{"compound": "CaCo17Ni3Pd15", "space_group": "C2, #5", "method": "ML-r2SCAN", "interband imaginary permittivity ε″ at 0.75 eV": 59}
{"compound": "BaMnCuAs2", "space_group": "I-4m2, #119", "method": "ML-r2SCAN", "interband imaginary permittivity ε″ at 0.75 eV": 10.0}
{"compound": "Y2Hg4Al", "space_group": "C2/m, #12", "method": "ML-r2SCAN", "interband imaginary permittivity ε″ at 0.75 eV": 45.0}
{"compound": "NbIr5Sn2", "space_group": "I4/mmm, #139", "method": "ML-r2SCAN", "interband imaginary permittivity ε″ at 0.75 eV": 35.9}
{"compound": "Si3Sn", "space_group": "Fm-3m", "method": "ML-r2SCAN", "interband imaginary permittivity ε″ at 0.75 eV": 5.4}
{"compound": "MgSn5As", "space_group": "C2/m", "method": "ML-r2SCAN", "interband imaginary permittivity ε″ at 0.75 eV": 37.9}
{"compound": "WRhPt3", "space_group": "C2/c, #15", "method": "ML-r2SCAN", "interband imaginary permittivity ε″ at 0.75 eV": 81}
{"compound": "ordered PdTe0.5Se1.5", "space_group": "C2/m, #12", "method": "ML-r2SCAN+rVV10", "interband imaginary permittivity ε″ at 0.75 eV": 55}
{"compound": "Pd2S", "space_group": "Cmc21, #36", "method": "ML-r2SCAN", "interband imaginary permittivity ε″ at 0.75 eV": 42.1}
{"compound": "Ba9ZnAg2Bi6Rh3", "space_group": "P-3m1", "method": "ML-r2SCAN+rVV10", "interband imaginary permittivity ε″ at 0.75 eV": 7.4}
{"compound": "Y2PtSi", "space_group": "R3m, #160", "method": "ML-r2SCAN+rVV10", "interband imaginary permittivity ε″ at 0.75 eV": 35.7}
{"compound": "ZrSc2Zn3", "space_group": "Pbam", "method": "ML-r2SCAN", "interband imaginary permittivity ε″ at 0.75 eV": 22.1}
{"compound": "RhPd3C2", "space_group": "Pm", "method": "ML-r2SCAN", "interband imaginary permittivity ε″ at 0.75 eV": 24.5}
{"compound": "Y2RhB6", "space_group": "Pbam, #55", "method": "ML-r2SCAN", "interband imaginary permittivity ε″ at 0.75 eV": 23.0}
{"compound": "Rh6Cu5Zn", "space_group": "P63/mmc, #194", "method": "ML-r2SCAN", "interband imaginary permittivity ε″ at 0.75 eV": 85}
{"compound": "SrIrInP2", "space_group": "I4mm, #107", "method": "ML-r2SCAN", "interband imaginary permittivity ε″ at 0.75 eV": 22.8}
{"compound": "LiSm7In7Pt14", "space_group": "P1, #1", "method": "ML-r2SCAN", "interband imaginary permittivity ε″ at 0.75 eV": 52}
{"compound": "Pm5GaTe4", "space_group": "C2/c, #15", "method": "ML-r2SCAN+rVV10", "interband imaginary permittivity ε″ at 0.75 eV": 8.1}
{"compound": "La3Rh4Bi2As2", "space_group": "P-3m1, #164", "method": "ML-r2SCAN", "interband imaginary permittivity ε″ at 0.75 eV": 33.5}
{"compound": "Hf2Sn2Au", "space_group": "Cmmm, #65", "method": "ML-r2SCAN", "interband imaginary permittivity ε″ at 0.75 eV": 39.3}
{"compound": "TiNbAc4", "space_group": "Imm2, #44", "method": "ML-r2SCAN+U", "interband imaginary permittivity ε″ at 0.75 eV": 57}
{"compound": "Ti2SnPd9Au15", "space_group": "Immm", "method": "ML-r2SCAN", "interband imaginary permittivity ε″ at 0.75 eV": 59}
{"compound": "KRb2Ti3Ag9Au6", "space_group": "Cmmm, #65", "method": "ML-r2SCAN", "interband imaginary permittivity ε″ at 0.75 eV": 30.1}
{"compound": "V6C5", "space_group": "C2/m, #12", "method": "ML-r2SCAN", "interband imaginary permittivity ε″ at 0.75 eV": 50.7}